Rough figures, taken from calculations and perturbed at random.

For a substitutional Si impurity neighboring a substitutional Sn impurity in cubic diamond (carbon) (remark: Si_C–Sn_C(-2) may not be converged), the transition level above valence band (0/-2) at the approximate HSE06 hybrid DFT level of theory is about 3.77 eV.
The transition level above valence band (+2/+1) that approximate r2SCAN meta-GGA assigns to F on the O site neighboring N on the O site in C-type scandium oxide is about 0.60 eV.
Approximate r2SCAN meta-GGA predicts the transition level above valence band (0/-2) for Al on the Hf site neighboring Al on the Hf site in monoclinic hafnium oxide (No. 14) to be about 0.39 eV.
The approximate r2SCAN meta-GGA result for the transition level above valence band (-1/-2) of a Ga-site vacancy in CuAu-I ordered In₀.₅Ga₀.₅As (No. 115, an ordered alloy) (remark: v_Ga can rearrange into a lower defect) is 0.2 eV.
